Crystal & Space group & Functional & Second-order elastic constant C11 [GPa] \\
\hline
hexagonal Pd4GaAs & P-6 & ML-DFT (r2SCAN) & 211 \\